* ordered Zr0.5Ti0.5Rh2Zn (P4/mmm, #123), single Zn ↔ Rh site swap, charge: 0: ML-DFT-r2SCAN energy to exchange two nearby atoms 1.7 eV
* TaS2 (tantalum disulfide) (R3m, #160), single S ↔ Ta site swap, charge: 0: ML-DFT-r2SCAN energy to exchange two nearby atoms 5.9 eV
* ZrCrNiGe (Cm, #8), single Zr ↔ Ge site swap, charge: 0: ML-DFT-r2SCAN energy to exchange two nearby atoms 2.2 eV
* La6Co2Ir (P-31m), Ir and La on each other's sites, charge: 0: ML-DFT-r2SCAN energy to exchange two nearby atoms 4.1 eV
* Y4Fe2Si8GeO22 (P21/m, #11), single Fe ↔ Y site swap, charge: 0: ML-DFT-r2SCAN energy to exchange two nearby atoms 1.8 eV
* SrSi4O9 (P321, #150), single Sr ↔ Si site swap, charge: 0: ML-DFT-r2SCAN energy to exchange two nearby atoms 6.8 eV
* Li7NbO6 (R3, #146), single Li ↔ Nb site swap, charge: 0: ML-DFT-r2SCAN energy to exchange two nearby atoms 2.1 eV
* ZnIn2S4 (zinc indium sulfide) (Fd-3m, #227), single In ↔ Zn site swap, charge: 0: ML-DFT-r2SCAN energy to exchange two nearby atoms 0.4 eV
* V3In (Pm-3m), V and In on each other's sites, charge: 0: ML-DFT-r2SCAN energy to exchange two nearby atoms 1.2 eV
* Li2Bi5In9 (P4/nmm, #129), single In ↔ Li site swap, charge: 0: ML-DFT-r2SCAN energy to exchange two nearby atoms 0.3 eV
* Ir2CuAl4 (R-3m), Cu and Ir on each other's sites, charge: 0: ML-DFT-r2SCAN energy to exchange two nearby atoms 0.4 eV
* K4Tl6Si5Te15 (R-3), Tl and Si on each other's sites, charge: 0: ML-DFT-r2SCAN energy to exchange two nearby atoms 1.6 eV
* ordered Mg0.9375Zn0.0625 (P-6m2, #187), single Zn ↔ Mg site swap, charge: 0: ML-DFT-r2SCAN energy to exchange two nearby atoms -0.1 eV
* V6NS2 (C2/m, #12), single N ↔ S site swap, charge: 0: ML-DFT-r2SCAN energy to exchange two nearby atoms 2.4 eV
* CaCuN (P4/mmm, #123), single Ca ↔ Cu site swap, charge: 0: ML-DFT-r2SCAN energy to exchange two nearby atoms 3.7 eV
* CaPtIn (Pnma, #62), single In ↔ Pt site swap, charge: 0: ML-DFT-r2SCAN energy to exchange two nearby atoms 1.6 eV